{"formula": "LaYSb2Se6", "sg": "P21/c", "case": "La on Y's site", "xc": "ML-r²SCAN with HSE06 band edges", "remark": "further charges may be stable", "(+/0) donor level above the valence band [eV]": 0.01}
{"formula": "FeAs₄ (iron arsenide)", "sg": "C222₁, No. 20", "case": "La_As defect", "xc": "ML-r²SCAN with HSE06 band edges", "remark": "further charges may be stable", "(+/0) donor level above the valence band [eV]": 0.62}
{"formula": "CuInZrSe3", "sg": "Cmcm", "case": "N on Se's site", "xc": "ML-r²SCAN with HSE06 band edges", "remark": "further charges may be stable", "(+/0) donor level above the valence band [eV]": 0.01}
{"formula": "double perovskite Ba₂NbO₆Tm", "case": "La_Ba defect", "xc": "ML-HSE", "remark": "further charges may be stable; 4f levels left out", "(+/0) donor level above the valence band [eV]": 4.15}